{"compound": "YScFe8", "space_group": "P42/mnm", "method": "ML-r2SCAN", "reflectance (450 nm) [%]": 52.0}
{"compound": "Ag4MnTi2Zn3", "space_group": "Fd-3m, no. 227", "method": "ML-r2SCAN", "reflectance (450 nm) [%]": 48.8}